# Predictions of a model fitted to DFT for materials that may not exist (not calculations)

ML-r2SCAN, quasi-harmonic to first order run on orthorhombic yttrium orthoferrite (Pnma, No. 62) finished: mean linear thermal expansion at 300 K by r2SCAN = 8.3 10⁻⁶/K
ML-r2SCAN+rVV10 with HSE06 band edges run on trigonal RbPSe3 (P3_121, No. 152), P vacancy defect (Vac_P) (remark: further charges may be stable) finished: transition level above valence band (0/-1) = 1.03 eV
ML-DFT-HSE06 run on cubic yttrium antimonide (Fm-3m, No. 225) finished: predicted band gap = 0.00 eV
ML-DFT-PBEsol run on cubic ZnNiGe (F-43m, No. 216) finished: shear modulus = 33.3 GPa
ML-r2SCAN with HSE06's shift run on melt-quenched amorphous In12.5Sn9.5Al7.7Hf7O63.3 (remark: a learned potential made the glass; this method failed a lab check) finished: predicted Tauc gap = 3.18 eV
ML-r2SCAN+rVV10 run on amorphous Na74W13Hf13 oxide (remark: a learned potential made the glass) finished: density = 4.65 g/cm³
ML-DFT-r2SCAN run on rhombohedral SnPdW2Yb4 (R-3m, No. 166) finished: plasma frequency = 2.48 eV
ML-DFT-HSE06 run on monoclinic Co2GaLi4F13 (C2/c, No. 15) finished: electronic permittivity = 2.30
ML-DFT-r2SCAN run on triclinic AgBaF5 (P-1, No. 2) finished: bulk modulus = 38.4 GPa
an ML model of a learned potential run on melt-quenched amorphous GeSbSe (atomic ratio Ge:Sb:Se = 21:8:71) finished: density = 4.20 g/cm³
ML-r2SCAN+D3 run on melt-quenched amorphous GeAsTeSe (atomic ratio Ge:As:Te:Se = 12:22:48:18) (remark: a learned potential made the glass) finished: formation energy = 0.05 eV/atom
ML-r2SCAN+rVV10 run on (0001) hexagonal In2Cs surface (P6_3/mmc, No. 194) finished: surface energy = 0.31 J/m2
ML-DFT-r2SCAN run on hexagonal gallium nitride (P6_3mc, No. 186), N self-interstitial (N_i) (remark: further charges may be stable) finished: transition level above valence band (+1/0) = 1.97 eV
ML-DFT-r2SCAN run on melt-quenched amorphous Y22.8Al17.2O60 (remark: a learned potential made the glass) finished: static dielectric constant = 14.4
ML-r2SCAN with HSE06's shift run on melt-quenched amorphous B26.8Si6.4Ge4.5O62.2 (remark: a learned potential made the glass; this method failed a lab check) finished: predicted Tauc gap = 6.71 eV
ML-DFT-r2SCAN run on melt-quenched amorphous WB (atomic ratio W:B = 43:57) (remark: a learned potential made the glass) finished: formation energy = -0.01 eV/atom